ML estimates for known or invented materials (not first-principles results).

formula & space group & case & functional & defect formation energy E$_{form}$ of a closely spaced antisite pair [eV] \\
\hline
monoclinic titanium iron copper sulfide (Ti$_{2}$FeCuS$_{5}$) & C2/m & Fe–Ti antisite pair, charge: 0 & ML-r2SCAN & 0.75 \\